Machine-learning estimates, not calculations

According to ML-r²SCAN+rVV10, P63/m LaBr3(11-20) on P63mc BeO(10-10) has a work of separation of 0.24 J/m². At the ML-r²SCAN+rVV10 level, bcc Li(111) on trigonal Ti6O(0001) shows a work of separation of 1.98 J/m². According to ML-r²SCAN+rVV10, cubic TmAu(100) on TiSi2(001) (Fddd) has a work of separation of 2.91 J/m². According to ML-r²SCAN+rVV10, trigonal TiSe2(0001) on hcp Os(10-10) has a work of separation of 1.48 J/m². At the ML-r²SCAN+rVV10 level, monoclinic SrGa4O7(100) on rock-salt NiO(100) shows a work of separation of 2.12 J/m². At the ML-r²SCAN+rVV10 level, P4/nmm LaOF(101) on Pbam Pb3O4(110) shows a work of separation of 0.46 J/m². According to ML-r²SCAN+rVV10, CsCl-type PrHg(111) on tetragonal Sr3SiO5(110) (remark: this method failed a lab check: work of separation) has a work of separation of 1.59 J/m². According to ML-r²SCAN+rVV10, Fm-3m Ir(110) on Ibam SiS2(110) (remark: this method failed a lab check: work of separation) has a work of separation of 1.37 J/m². According to ML-r²SCAN+rVV10, Fm-3m ScB12(110) on Ama2 Sr2SnS4(010) (remark: this method failed a lab check: work of separation) has a work of separation of 1.53 J/m². At the ML-r²SCAN+rVV10 level, hexagonal YCu5(10-10) on fergusonite GdNbO4(110) (remark: this method failed a lab check: work of separation) shows a work of separation of 1.48 J/m². At the ML-r²SCAN+rVV10 level, hexagonal Re(10-10) on rhombohedral RbTbS2(10-14) (remark: this method failed a lab check: work of separation) shows a work of separation of 1.73 J/m². At the ML-r²SCAN+rVV10 level, P42/mnm IrO2(110) on I4/mmm La2BiO2(103) shows a work of separation of 2.23 J/m².